Predictions of a model fitted to DFT for possibly hypothetical materials (not calculations):

When a film of RbLaS2(0001) on BaO2(001) is calculated with ML-r2SCAN+rVV10 with HSE06 band edges, the valence offset (film less substrate) is 2.75 eV.
We ran ML-r2SCAN+rVV10 with HSE06 band edges on the GaP(110)/ScNbO$_{4}$(110) heterojunction and found that its valence offset (film less substrate) is 3.26 eV.
We ran ML-r2SCAN+rVV10 with HSE06 band edges on the Sr$_{4}$As$_{2}$O(001)/GaP(100) heterojunction and found that its valence offset (film less substrate) is 0.08 eV.
We ran ML-r2SCAN+rVV10 with HSE06 band edges on the YNiSb(100)/InP(100) heterojunction, fit 2 and found that its valence offset (film less substrate) is 0.97 eV.
We ran ML-r2SCAN+rVV10 with HSE06 band edges on P42/mnm ZnSb2O6(100) on Cmce Ba5Sb4(001), fit 2 and found that its valence offset (film less substrate) is -3.16 eV.
We ran ML-r2SCAN+rVV10 with HSE06 band edges on Pnma NdScO3(101) on R-3 CaSnO3(0001) (remark: 4f levels left out) and found that its valence offset (film less substrate) is 1.07 eV.
We ran ML-r2SCAN+rVV10 with HSE06 band edges on the Ar(111)/SnS$_{2}$(0001) heterojunction and found that its valence offset (film less substrate) is -3.81 eV.
When the AlSb(100)/Ge(110) heterojunction, fit 2 is calculated with ML-r2SCAN+rVV10 with HSE06 band edges, the valence offset (film less substrate) is -0.67 eV.
When the ZnWO$_{4}$(010)/Ga$_{2}$AsP(100) [zincblende (110)] heterojunction is calculated with ML-r2SCAN+rVV10 with HSE06 band edges, the valence offset (film less substrate) is -3.22 eV.
When the SrZrN$_{2}$(10$\bar{1}$4)/CdTe(111)A heterojunction, fit 3 is calculated with ML-r2SCAN+rVV10 with HSE06 band edges, the valence offset (film less substrate) is 0.10 eV.
When the Bi$_{2}$O$_{2}$Se(101)/CdCN$_{2}$(01$\bar{1}$2) heterojunction is calculated with ML-r2SCAN+rVV10 with HSE06 band edges, the valence offset (film less substrate) is 0.42 eV.
We ran ML-r2SCAN+rVV10 with HSE06 band edges on the As$_{2}$Se$_{3}$(010)/trigonal GeO$_{2}$(10$\bar{1}$0) heterojunction and found that its valence offset (film less substrate) is 3.15 eV.
When P63mc PbI2(0001) [4H polytype] on F-43m InP(110) is calculated with ML-r2SCAN+rVV10 with HSE06 band edges, the valence offset (film less substrate) is -1.27 eV.
We ran ML-r2SCAN+rVV10 with HSE06 band edges on P43212 ZnP2(001) on R-3m Bi2Se3(0001) and found that its valence offset (film less substrate) is 0.48 eV.
When the Lu$_{2}$Si$_{2}$O$_{7}$(010)/Li$_{2}$Te(110) heterojunction, fit 2 is calculated with ML-r2SCAN+rVV10 with HSE06 band edges, the valence offset (film less substrate) is -2.98 eV.
We ran ML-r2SCAN+rVV10 with HSE06 band edges on the SrBi$_{2}$Ta$_{2}$O$_{9}$(100)/CaSnF$_{6}$(01$\bar{1}$2) heterojunction and found that its valence offset (film less substrate) is 3.18 eV.
When the AgCd$_{2}$GaS$_{4}$(100)/WSe$_{2}$(0001) heterojunction is calculated with ML-r2SCAN+rVV10 with HSE06 band edges, the valence offset (film less substrate) is -1.33 eV.
We ran ML-r2SCAN+rVV10 with HSE06 band edges on the ZnSb(100)/ZnO(10$\bar{1}$0) heterojunction and found that its valence offset (film less substrate) is 2.44 eV.
When F-43m GaAs(110) on F-43m ZnTe(110), fit 2 is calculated with ML-r2SCAN+rVV10 with HSE06 band edges, the valence offset (film less substrate) is 0.30 eV.
When the Sr$_{3}$V$_{2}$O$_{8}$(0001)/KCl(100) heterojunction is calculated with ML-r2SCAN+rVV10 with HSE06 band edges, the valence offset (film less substrate) is 0.79 eV.
When the Sr$_{2}$TiO$_{4}$(001)/TeO$_{3}$(11$\bar{2}$0) heterojunction is calculated with ML-r2SCAN+rVV10 with HSE06 band edges, the valence offset (film less substrate) is 2.44 eV.
We ran ML-r2SCAN+rVV10 with HSE06 band edges on the Cu$_{2}$SiS$_{3}$(010)/ZnF$_{2}$(110) heterojunction and found that its valence offset (film less substrate) is 4.45 eV.
When Fd-3m MgRh2O4(100) on P21/m ZrSe3(001) is calculated with ML-r2SCAN+rVV10 with HSE06 band edges, the valence offset (film less substrate) is -0.75 eV.
When the SrIn$_{2}$O$_{4}$(101)/Bi$_{2}$Se$_{3}$(0001) heterojunction is calculated with ML-r2SCAN+rVV10 with HSE06 band edges, the valence offset (film less substrate) is -1.53 eV.
We ran ML-r2SCAN+rVV10 with HSE06 band edges on the Rb$_{2}$P$_{3}$(111)/Ge(111) heterojunction and found that its valence offset (film less substrate) is -0.59 eV.
When Fm-3m CaS(100) on P-3m1 Ba3MgNb2O9(01-11) is calculated with ML-r2SCAN+rVV10 with HSE06 band edges, the valence offset (film less substrate) is 2.05 eV.
When the LaInO$_{3}$(001)/SrF$_{2}$(111) heterojunction is calculated with ML-r2SCAN+rVV10 with HSE06 band edges, the valence offset (film less substrate) is 3.41 eV.
We ran ML-r2SCAN+rVV10 with HSE06 band edges on the LaTaO$_{4}$(001)/KMnF$_{3}$(100) heterojunction and found that its valence offset (film less substrate) is -0.70 eV.
We ran ML-r2SCAN+rVV10 with HSE06 band edges on the Cu$_{2}$ZnGeSe$_{4}$(101)/Cu$_{2}$O(110) heterojunction, fit 2 and found that its valence offset (film less substrate) is 0.21 eV.
We ran ML-r2SCAN+rVV10 with HSE06 band edges on the Cu$_{3}$TaS$_{4}$(110)/CsPbF$_{3}$(100) heterojunction and found that its valence offset (film less substrate) is -0.07 eV.
When the AgLaOS(103)/RuSi(110) heterojunction is calculated with ML-r2SCAN+rVV10 with HSE06 band edges, the valence offset (film less substrate) is -1.22 eV.
When the ZnPdF$_{6}$(11$\bar{2}$0)/Ge(110) heterojunction is calculated with ML-r2SCAN+rVV10 with HSE06 band edges, the valence offset (film less substrate) is -3.28 eV.